Surrogate-model predictions

| compound | case | method | result |
|---|---|---|---|
| monoclinic HfO2 | Ba occupying one Hf site with a single La atom replacing Hf as its nearest neighbour | estimated HSE06 | stabilization energy of the pair in Ba_Hf(0) + La_Hf(0) → Ba_Hf–La_Hf(0) 0.7 eV |
| corundum (Al2O3) | interstitial O atom next to substitutional Te on the O site | ML-HSE06 | binding energy (positive if they attract) (Fermi level at the valence band's top) 0.97 eV |